Estimates for ideal, clean interfaces

film of cubic SrMg(110) on zinc-blende BN(110) / estimated r2SCAN+rVV10 (remark: this method failed a lab check: work of separation) / separation work: 1.24 J/m²
film of orthorhombic PtSi(100) on orthorhombic V$_{3}$B$_{4}$(110) / estimated r2SCAN+rVV10 / separation work: 3.32 J/m²
film of hexagonal YCu$_{5}$(10-10) on cubic BaTe(100) / estimated r2SCAN+rVV10 (remark: this method failed a lab check: work of separation) / separation work: 0.97 J/m²
film of hexagonal NbAu$_{2}$(10-11) on B2 NdZn(110) / estimated r2SCAN+rVV10 / separation work: 2.9 J/m²
Pm-3m TbMg(110) on R-3m Ba2NF(0001) / estimated r2SCAN+rVV10 (remark: this method failed a lab check: work of separation) / separation work: 1.15 J/m²
film of orthorhombic TiGe$_{2}$(111) on hexagonal AuSn(10-10) / estimated r2SCAN+rVV10 / separation work: 1.31 J/m²
film of orthorhombic WP$_{2}$(010) on tetragonal Ba$_{4}$As$_{2}$O(001) / estimated r2SCAN+rVV10 (remark: this method failed a lab check: work of separation) / separation work: 1.17 J/m²
film of orthorhombic LaRh(111) on cubic SrMg(100) / estimated r2SCAN+rVV10 / separation work: 1.61 J/m²
film of cubic TbHg(110) on orthorhombic Cu$_{3}$Ge(100) / estimated r2SCAN+rVV10 / separation work: 2.29 J/m²
film of monoclinic Hf$_{2}$Te(001) on rhombohedral RbIO$_{3}$(11-20) / estimated r2SCAN+rVV10 (remark: this method failed a lab check: work of separation) / separation work: 1.76 J/m²
film of tetragonal Cu$_{2}$CdSiTe$_{4}$(001) on rhombohedral Al$_{4}$C$_{3}$(0001) / estimated r2SCAN+rVV10 / separation work: 0.7 J/m²
I41/amd Sn(110) on C2/c Ta6S(001) / estimated r2SCAN+rVV10 / separation work: 3.49 J/m²
P212121 BaGeO3(001) on Pnma TaVO5(101) / estimated r2SCAN+rVV10 / separation work: 0.58 J/m²
film of cubic GeTe(110) on cubic BeSe(110) / estimated r2SCAN+rVV10 / separation work: 0.26 J/m²
P6/mmm ZrB2(0001) on P21/c Pt5Se4(001) / estimated r2SCAN+rVV10 / separation work: 3.57 J/m²
film of orthorhombic Ca$_{3}$GeO(110) on cubic Cs$_{2}$TeBr$_{6}$(111) / estimated r2SCAN+rVV10 / separation work: 1.52 J/m²